# ML estimates (not calculations)

| compound | space group | theory | conduction spin splitting coefficient α [eV Å] |
|---|---|---|---|
| Ba2SrBiAs | Cmc21 | ML-r²SCAN + spin-orbit coupling | 0.204 |
| KNaGa2Ti4O12 | P21/m | ML-r²SCAN + spin-orbit coupling | 0.000 |
| Li₂Ag₂SiS₄ | Fddd, No. 70 | ML-r²SCAN + spin-orbit coupling | 0.000 |
| Na₂LiGaF₆ | P2₁/c, No. 14 | ML-r²SCAN + spin-orbit coupling | 0.000 |
| RbLi₂ZnAgF₈ | P1̄, No. 2 | ML-r²SCAN + spin-orbit coupling | 0.000 |
| NaCa2ReN4 | P21/m | ML-r²SCAN + spin-orbit coupling | 0.000 |
| Rb2Pt3O4 | Fmmm | ML-r²SCAN + spin-orbit coupling | 0.000 |
| KBeH₃ | C2/m, No. 12 | ML-r²SCAN + spin-orbit coupling | 0.000 |